Estimates, from a fitted model

ML-estimated forbidden gap [eV]:
Cu2ZnSn0.8Ge0.2S4 1.58
Tl0.16TeGe0.84 0.64
KAgPb0.7Sr0.3Se3 1.14
CuN2.75P0.25 3.35
K2HgTe2 1.90
RbGe0.8Mn0.2I3 1.78
KBr3 2.47
CsTbSe4 1.69
Rb1.54Cu2.9Ti5.1O16 1.81
Li2NiGe3Se8 1.56
Zr1.09Ta0.91N3.03O0.12 1.71
Na0.075Li0.025Cu0.88BiTe2 0.38
K4FeSbO6 2.39
Li2Ga2SiSe6 3.11
Ca3WN4 2.79
AuInHf2Se6 0.95